Estimates from a network trained on simulations for materials that may not exist (not calculations):

[ML-r2SCAN meta-GGA] ordered Li2Mg0.5Zn0.5SnS4 in R3: Θ_D from the first moment of the phonon DOS = 459 K
[ML-r2SCAN meta-GGA] Cu2MnSiSe4 in I-42m: Θ_D from the first moment of the phonon DOS = 328 K
[ML-r2SCAN meta-GGA] AcY2AsO7 in Cmmm: Θ_D from the first moment of the phonon DOS = 658 K
[ML-r2SCAN meta-GGA] SrMnNF in P4/nmm: Θ_D from the first moment of the phonon DOS = 485 K
[ML-r2SCAN+rVV10] CuPdIn2S4 in I-42m: Θ_D from the first moment of the phonon DOS = 355 K
[ML-r2SCAN meta-GGA] Y2TlInC4O12 in P1: Θ_D from the first moment of the phonon DOS = 1002 K
[ML-r2SCAN meta-GGA] VRuAs in F-43m: Θ_D from the first moment of the phonon DOS = 401 K
[ML-r2SCAN+rVV10] Ag2MgGeTeS3 in Cm: Θ_D from the first moment of the phonon DOS = 339 K
[ML-r2SCAN meta-GGA] Li4Zn4CrPd in R3m: Θ_D from the first moment of the phonon DOS = 386 K
[ML-r2SCAN meta-GGA] Ba5(VO4)3Br in P6_3/m: Θ_D from the first moment of the phonon DOS = 609 K
[ML-r2SCAN meta-GGA] Ba3Hf2O7 in P2_1/c: Θ_D from the first moment of the phonon DOS = 506 K
[ML-r2SCAN+U] Sr2Mg3Ni5P16O50 in P6_3/mmc: Θ_D from the first moment of the phonon DOS = 993 K
[ML-r2SCAN meta-GGA] Bi3BeCrS7 in P63: Θ_D from the first moment of the phonon DOS = 402 K
[ML-r2SCAN+U] Ba2GdFeO6 in Fm-3m: Θ_D from the first moment of the phonon DOS = 543 K
[ML-r2SCAN+rVV10] K2Li2Cr4I2O19 in Fdd2: Θ_D from the first moment of the phonon DOS = 754 K
[ML-r2SCAN+U] CoSbO4 in C2/m: Θ_D from the first moment of the phonon DOS = 820 K
[ML-r2SCAN meta-GGA] ZnHPO4·H2O in P-1: Θ_D from the first moment of the phonon DOS = 1564 K
[ML-r2SCAN+rVV10] Cs2BiCu3S4 in P2_13: Θ_D from the first moment of the phonon DOS = 271 K
[ML-r2SCAN+rVV10] Sr4Sn2Se9 in Pbam: Θ_D from the first moment of the phonon DOS = 236 K
[ML-r2SCAN+U] RuV3O8 in Cm: Θ_D from the first moment of the phonon DOS = 762 K
[ML-r2SCAN meta-GGA] Li3MnAlO10 in Pmmm: Θ_D from the first moment of the phonon DOS = 802 K
[ML-r2SCAN meta-GGA] CdCuS2 in Pna2_1: Θ_D from the first moment of the phonon DOS = 351 K
[ML-r2SCAN meta-GGA] PtMg5 in P6_322: Θ_D from the first moment of the phonon DOS = 366 K
[ML-r2SCAN meta-GGA] CoMnV4O12 in C2/m: Θ_D from the first moment of the phonon DOS = 759 K
[ML-r2SCAN+rVV10] PdNF in P-1: Θ_D from the first moment of the phonon DOS = 716 K
[ML-r2SCAN meta-GGA] LiY2OsO6 in P2_1/c: Θ_D from the first moment of the phonon DOS = 666 K
[ML-r2SCAN+rVV10] GeBi4S7 in P2_1/m: Θ_D from the first moment of the phonon DOS = 288 K
[ML-r2SCAN meta-GGA] Ca2AlSbO6 in P2_1/c: Θ_D from the first moment of the phonon DOS = 726 K
[ML-r2SCAN meta-GGA] SrY2CoS5 in I4/mcm: Θ_D from the first moment of the phonon DOS = 351 K
[ML-r2SCAN meta-GGA] BaMn2As2 in I4/mmm: Θ_D from the first moment of the phonon DOS = 274 K
[ML-r2SCAN meta-GGA] SrGeSeO6 in P312: Θ_D from the first moment of the phonon DOS = 794 K
[ML-r2SCAN+rVV10] RbDyZnTe3 in Pnma: Θ_D from the first moment of the phonon DOS = 188 K